Surrogate-model predictions

3C-SiC [F-43m], Cl_C substitutional defect in the first coordination shell of one Te atom in place of a host Si atom by ML-HSE06 (remark: shallow levels aren't counted) => transition level above valence band (+2/+1) 1.85 eV
monoclinic HfO2, Al in place of one Hf atom next to substitutional Mn on the Hf sublattice by ML-HSE06 (remark: shallow levels aren't counted) => 0/-1 thermodynamic level below the CBM 4.25 eV
α-Al2O3, interstitial Co next to interstitial H by surrogate HSE06 => binding energy (positive if they attract) (Co_i(+3) + H_i(+1) → Co_i–H_i(+4)) -0.89 eV
silicon, F on the Si sublattice with B on the Si sublattice as its nearest neighbour by surrogate HSE06 => binding energy at E_F = mid-gap 1.08 eV